{"formula": "CuNiPd", "sg": "P31m", "xc": "ML-r2SCAN", "ħω of the lowest plasmon [eV]": 9}
{"formula": "Gd3CuGeS7", "sg": "#173", "xc": "ML-r2SCAN", "valence-band hole effective mass within the ab plane [mₑ]": 1.1}